# Estimates from a network trained on simulations for materials that may not exist

crystal	space group	system	method	remark	result
GaAl4N5	Cc, no. 9	Ga–Al antisite pair, charge: 0	ML-DFT-r2SCAN	-	energy to exchange two nearby atoms 0.0 eV
In0.5Al0.1875Ga0.3125As/GaAs on ZnSe0.9375Te0.0625(001)	-	-	ML-HSE06 with spin–orbit coupling	this method failed a lab check	hole barrier from the first layer into the second 0.0 eV
GeBH14C14O6	Pm, no. 6	absolute temperature 300 K	ML-r2SCAN+U	-	isotopically pure lattice thermal conductivity 1.4 W/(m K)
monolayer ZrS2 on NiAl(110)	-	-	ML-r2SCAN+rVV10	-	unrelaxed work of separation 0.9 J/m²